Predictions of a model fitted to DFT for possibly hypothetical materials (not simulated directly).

We ran ML-r2SCAN on hafnium in aluminum at 550 K and found that its Gibbs energy of GB segregation is -0.33 eV.

We ran ML-r2SCAN+rVV10 with HSE06 band edges on the interface between Os(0001) and rock salt-structured LiCl(001) and found that its Schottky barrier to the conduction band is 4.29 eV.

When Ta4Fe3NiRu2 (C2/m, monoclinic) is calculated with ML-r2SCAN, the plasma energy is 2.76 eV.

We ran ML-r2SCAN+rVV10 on Al2O3-CaO glass (molar ratio 72.4:27.6) (remark: a learned potential made the glass) and found that its ρ is 3.04 g/cm^3.

We ran ML-r2SCAN+rVV10 on Se79Te11Ga10 glass (remark: a learned potential made the glass) and found that its formation energy is -0.06 eV atom⁻¹.

We ran ML-r2SCAN with HSE06's shift on SiO2–SrO–Y2O3 glass (76.2 mol% SiO2, 18 mol% SrO, 5.8 mol% Y2O3) (remark: a learned potential made the glass; this method failed a lab check) and found that its estimated Tauc gap energy ET is 6.57 eV.

When La2O3–Ta2O5 glass (62 mol% La2O3, 38 mol% Ta2O5) is calculated with ML-r2SCAN+rVV10 (remark: a learned potential made the glass), the formation energy is -3.54 eV atom⁻¹.

When arsenic in palladium at 600 K is calculated with ML-r2SCAN, the Gibbs energy of GB segregation is -0.66 eV.